Compound; Symmetry; Functional; Predicted E_g [eV]
LiCuInI₃; Cmcm; ML-G0W0 with spin-orbit coupling; 2.83
PaSnPbS₆; Cm; ML-HSE06 hybrid DFT; 0.29
YCu₃Sc₂S₆; P31m; an ML model of an optimally tuned hybrid with spin-orbit coupling; 2.22
NaAlW₂O₈; P3̄m1; ML-HSE06 hybrid DFT; 6.30
Cs2KH3Pd; Cc; ML-GW (G0W0 from r²SCAN); 3.25
K₅Cd₆Hg₄As₅S₁₅; P1̄; ML-DD-RSH-CAM with spin-orbit coupling; 3.13
Y9Fe3Te2Se; P21/m; ML-HSE06 hybrid DFT; 0.00
Ag₂SnGeS₄; Pmn2₁; ML-HSE06 hybrid DFT; 2.23
BaLa₃Cr₄O₁₁(OH); Pm; ML-HSE06 hybrid DFT; 3.31
YSe₃; P1̄; ML-HSE06+D3; 1.23
MnTeP₂O₈; Cmmm; ML-HSE06 hybrid DFT; 1.02
Ta2SiO7; P2/c; ML-HSE06 hybrid DFT; 4.90